diplatinum silicide (100) deposited on dicesium trisulfide (010), lattice match 4 / ML-r2SCAN+rVV10 with HSE06 band edges (remark: this method failed a lab check) / electron injection barrier 1.46 eV
FeCo (110) deposited on RbSmO2 (0001) / ML-r2SCAN+rVV10 with HSE06 band edges (remark: this method failed a lab check; 4f levels left out) / electron injection barrier 4.16 eV
Y5Ge3 (10-10) deposited on trigonal antimony (10-10) / ML-r2SCAN+rVV10 with HSE06 band edges (remark: this method failed a lab check) / electron injection barrier 0.43 eV
Pm-3m NbRh3(110) on C2/c SrGa4O7(100) / ML-r2SCAN+rVV10 with HSE06 band edges (remark: this method failed a lab check) / electron injection barrier 1.03 eV
beryllium (0001) deposited on silica (001) (I-42d) / ML-r2SCAN+rVV10 with HSE06 band edges (remark: this method failed a lab check) / electron injection barrier 3.03 eV
copper monotelluride (001) deposited on Cu2CdSiTe4 (110) / ML-r2SCAN+rVV10 with HSE06 band edges (remark: this method failed a lab check) / electron injection barrier 0.86 eV
P63/mmc Sr(0001) on Fm-3m BaS(100) / ML-r2SCAN+rVV10 with HSE06 band edges (remark: this method failed a lab check) / electron injection barrier 0.08 eV
FeCo (110) deposited on barium metaplumbate (121) / ML-r2SCAN+rVV10 with HSE06 band edges (remark: this method failed a lab check) / electron injection barrier -0.86 eV
Fm-3m La(111) on P4/nmm CaHBr(001) / ML-r2SCAN+rVV10 with HSE06 band edges (remark: this method failed a lab check) / electron injection barrier 0.53 eV
thulium (0001) deposited on NaScO2 (01-12) / ML-r2SCAN+rVV10 with HSE06 band edges (remark: this method failed a lab check; 4f levels left out) / electron injection barrier 1.05 eV
holmium arsenide (100) deposited on boron subphosphide (0001) / ML-r2SCAN+rVV10 with HSE06 band edges (remark: this method failed a lab check; 4f levels left out) / electron injection barrier 1.32 eV
cubic lanthanum (111) deposited on silica (100) (P41212) / ML-r2SCAN+rVV10 with HSE06 band edges (remark: this method failed a lab check) / electron injection barrier 2.09 eV
gold (100) deposited on BST50 (100) [perovskite (110)] / ML-r2SCAN+rVV10 with HSE06 band edges (remark: this method failed a lab check) / electron injection barrier 0.39 eV
Fm-3m Al(110) on P-3m1 Ge2Sb2Te5(0001) / ML-r2SCAN+rVV10 with HSE06 band edges (remark: this method failed a lab check) / electron injection barrier -0.05 eV
rhodium monotelluride (10-11) deposited on lithium tantalate (11-20) / ML-r2SCAN+rVV10 with HSE06 band edges (remark: this method failed a lab check) / electron injection barrier 1.50 eV
AuSn4 (010) deposited on SrBi2O4 (100) / ML-r2SCAN+rVV10 with HSE06 band edges (remark: this method failed a lab check) / electron injection barrier 1.40 eV
titanium silicon carbide (0001) deposited on cubic carbon (110) / ML-r2SCAN+rVV10 with HSE06 band edges (remark: this method failed a lab check) / electron injection barrier 4.50 eV
niobium gallium carbide (0001) deposited on hexagonal zinc sulfide (10-10) [4H polytype] / ML-r2SCAN+rVV10 with HSE06 band edges (remark: this method failed a lab check) / electron injection barrier 1.12 eV
iridium oxide (101) deposited on SnF3 (111) / ML-r2SCAN+rVV10 with HSE06 band edges (remark: this method failed a lab check) / electron injection barrier 1.83 eV
CoGa (110) deposited on Ba3P4 (100) / ML-r2SCAN+rVV10 with HSE06 band edges (remark: this method failed a lab check) / electron injection barrier 0.41 eV
R-3c LaCuO3(10-14) on P-3m1 AgScSe2(10-10) / ML-r2SCAN+rVV10 with HSE06 band edges (remark: this method failed a lab check) / electron injection barrier 1.27 eV
V2GaC (0001) deposited on As2SO6 (001) / ML-r2SCAN+rVV10 with HSE06 band edges (remark: this method failed a lab check) / electron injection barrier 3.01 eV
P63/mmc Mg(10-11) on P-31m SrSb2O6(10-11) / ML-r2SCAN+rVV10 with HSE06 band edges (remark: this method failed a lab check) / electron injection barrier 0.10 eV
YRh2 (100) deposited on trigonal silica (01-11) / ML-r2SCAN+rVV10 with HSE06 band edges (remark: this method failed a lab check) / electron injection barrier 2.56 eV
CoPt (101) deposited on CaIn2P2 (0001) / ML-r2SCAN+rVV10 with HSE06 band edges (remark: this method failed a lab check) / electron injection barrier 1.17 eV
ditantalum nitride (10-10) deposited on magnesium indium sulfide (100) / ML-r2SCAN+rVV10 with HSE06 band edges (remark: this method failed a lab check) / electron injection barrier 0.29 eV
β-Co (110) deposited on aluminum nitride (11-20) / ML-r2SCAN+rVV10 with HSE06 band edges (remark: this method failed a lab check) / electron injection barrier 2.91 eV
cobalt disilicide (110) deposited on niobium iron antimonide (110) / ML-r2SCAN+rVV10 with HSE06 band edges (remark: this method failed a lab check) / electron injection barrier 0.47 eV
aluminum (100) deposited on lanthanum oxyorthosilicate (010) / ML-r2SCAN+rVV10 with HSE06 band edges (remark: this method failed a lab check) / electron injection barrier 1.98 eV
Fm-3m Rh(111) on C2/m In2Ge2O7(010) / ML-r2SCAN+rVV10 with HSE06 band edges (remark: this method failed a lab check) / electron injection barrier 0.66 eV
yttrium hexaboride (110) deposited on gallium arsenate (01-12) / ML-r2SCAN+rVV10 with HSE06 band edges (remark: this method failed a lab check) / electron injection barrier 0.80 eV
Pm-3m NiAl(110) on I-42d CuBSe2(101) / ML-r2SCAN+rVV10 with HSE06 band edges (remark: this method failed a lab check) / electron injection barrier 1.67 eV